Au(001)/Zr-terminated Zr2SnC(0001) was studied in ML-r²SCAN+rVV10 (remark: this method failed a lab check), where its ideal work of separation equals 4.3 J/m^2.
CuZn(110)/MgF2(101) was studied in ML-r²SCAN+rVV10 (remark: this method failed a lab check), where its ideal work of separation equals 0.4 J/m^2.
Within ML-r²SCAN+rVV10, AgMg(110)/YB6(111) (remark: this method failed a lab check) is found to have an ideal work of separation of 1.4 J/m^2.
Within ML-r²SCAN+rVV10, Pb(001)/Y2SiO5(−111) (remark: this method failed a lab check) is found to have an ideal work of separation of 0.5 J/m^2.
Within ML-r²SCAN+rVV10, W(110) on C(0001) (graphite structure) (remark: this method failed a lab check) is found to have an ideal work of separation of 0.8 J/m^2.
Ir(111)/4H-type SiC(10−10) was studied in ML-r²SCAN+rVV10 (remark: this method failed a lab check), where its ideal work of separation equals 3.6 J/m^2.
Pd(001)/PtCoO2(11−20) was studied in ML-r²SCAN+rVV10 (remark: this method failed a lab check), where its ideal work of separation equals 2.5 J/m^2.
Within ML-r²SCAN+rVV10, Ru(0001)/SrF2(111) (remark: this method failed a lab check) is found to have an ideal work of separation of 0.6 J/m^2.
TiN(001)/TaB(101) was studied in ML-r²SCAN+rVV10 (remark: this method failed a lab check), where its ideal work of separation equals 2.5 J/m^2.
Within ML-r²SCAN+rVV10, Pb(111)/WSi2(110) (remark: this method failed a lab check) is found to have an ideal work of separation of 1.5 J/m^2.
Zn(0001)/BaF2(111) was studied in ML-r²SCAN+rVV10 (remark: this method failed a lab check), where its ideal work of separation equals 0.4 J/m^2.
Ca(111)/MgF2(101) was studied in ML-r²SCAN+rVV10 (remark: this method failed a lab check), where its ideal work of separation equals 0.8 J/m^2.
Within ML-r²SCAN+rVV10, Ir(001)/CaF2(110) (remark: this method failed a lab check) is found to have an ideal work of separation of 0.7 J/m^2.
Cd(0001)/TiSi-terminated Ti5Si3(0001) was studied in ML-r²SCAN+rVV10 (remark: this method failed a lab check), where its ideal work of separation equals 1.8 J/m^2.
Within ML-r²SCAN+rVV10, Cr(110) on W-ended W2B(001) (CuAl2 structure) (remark: this method failed a lab check) is found to have an ideal work of separation of 5.2 J/m^2.
Bi(0001)/PbWO4(101) was studied in ML-r²SCAN+rVV10 (remark: this method failed a lab check), where its ideal work of separation equals 0.3 J/m^2.
Ag(001) on YAlO3(001) (orthorhombic perovskite structure) was studied in ML-r²SCAN+rVV10 (remark: this method failed a lab check), where its ideal work of separation equals 0.9 J/m^2.
Within ML-r²SCAN+rVV10, NiAl(110)/CeO2(110) (remark: this method failed a lab check) is found to have an ideal work of separation of 1.7 J/m^2.
Within ML-r²SCAN+rVV10, Ga(010)/WO2(111) (remark: this method failed a lab check) is found to have an ideal work of separation of 1.4 J/m^2.
Within ML-r²SCAN+rVV10, Au(001)/TiSi-terminated Ti5Si3(10−11) (remark: this method failed a lab check) is found to have an ideal work of separation of 3.2 J/m^2.
CuZn(110) on CaO(001) (rock salt structure) was studied in ML-r²SCAN+rVV10 (remark: this method failed a lab check), where its ideal work of separation equals 0.8 J/m^2.
Within ML-r²SCAN+rVV10, Os(0001)/BaWO4(101) (remark: this method failed a lab check) is found to have an ideal work of separation of 0.6 J/m^2.
Within ML-r²SCAN+rVV10, Ga(010)/RuO2(101) (remark: this method failed a lab check) is found to have an ideal work of separation of 2.2 J/m^2.
Pt(111)/S-terminated Ti2SC(0001) was studied in ML-r²SCAN+rVV10 (remark: this method failed a lab check), where its ideal work of separation equals 2.0 J/m^2.
Within ML-r²SCAN+rVV10, Rh(111)/SnO2(100) (remark: this method failed a lab check) is found to have an ideal work of separation of 1.8 J/m^2.
Cu3Au(111)/LaOBr(001) was studied in ML-r²SCAN+rVV10 (remark: this method failed a lab check), where its ideal work of separation equals 0.4 J/m^2.
Al(001)/SnO2-terminated BaSnO3(001) was studied in ML-r²SCAN+rVV10 (remark: this method failed a lab check), where its ideal work of separation equals 2.1 J/m^2.
Li(110)/C49-type TiSi2(111) was studied in ML-r²SCAN+rVV10 (remark: this method failed a lab check), where its ideal work of separation equals 1.9 J/m^2.
Within ML-r²SCAN+rVV10, Sb(0001)/LaAlO3(10−10) (remark: this method failed a lab check) is found to have an ideal work of separation of 0.3 J/m^2.
CuZn(110) on Ru-ended RuSi(111) (caesium chloride structure) was studied in ML-r²SCAN+rVV10 (remark: this method failed a lab check), where its ideal work of separation equals 2.8 J/m^2.
Ce(111) on SrHfO3(001) (orthorhombic perovskite structure) was studied in ML-r²SCAN+rVV10 (remark: this method failed a lab check), where its ideal work of separation equals 1.7 J/m^2.
Pb(001)/CdF2(111) was studied in ML-r²SCAN+rVV10 (remark: this method failed a lab check), where its ideal work of separation equals 0.4 J/m^2.